Estimates, from a fitted model

Columns: ML-estimated heat of formation [eV/atom]; ML-estimated Debye temperature [K]
TlAsO4, -1.19, 273
VNO (I-42d), -1.53, 504
Sr2CuGa, -0.28, 190
Cr3Rh, -0.04, 461
Co2RuSi, -0.34, 441
Fe3SbSe3, -0.34, 230
TaAg7Se6, -0.32, 148
Gd10FeP10, -1.60, 317
NbI4, -0.53, 119
Sr2GeO4, -2.86, 401
HgZrO3, -2.42, 329
FeHS2, -0.41, 281
Cu8GeTe6, -0.14, 211
Ba3SrY2Sb2O12 (R3, no. 146), -3.03, 459
Mo2AsSe2, -0.54, 258
NaReTe4, -0.25, 139
Cl3N, 0.09, 160
Co2GaSb3, -0.23, 313
CrMn2, -0.08, 462
BaSnTeO6, -2.04, 354
Co2O3, -1.27, 619
NdIn2Co, -0.42, 227
Tb4GdTa3Be4O19, -3.45, 462
CsC3, 0.11, 169